{"compound": "S3Sc2", "space_group": "Immm", "method": "ML-r2SCAN+rVV10", "net magnetic moment [μB/atom]": 0.000}
{"compound": "beta-AsLi3O4", "method": "ML-r2SCAN+rVV10", "net magnetic moment [μB/atom]": 0.000}
{"compound": "La2RhTe", "space_group": "R-3m", "method": "ML-r2SCAN+rVV10", "net magnetic moment [μB/atom]": 0.000}
{"compound": "La2Pd6Sb", "space_group": "C2/m", "method": "ML-DFT-PBEsol", "net magnetic moment [μB/atom]": 0.000}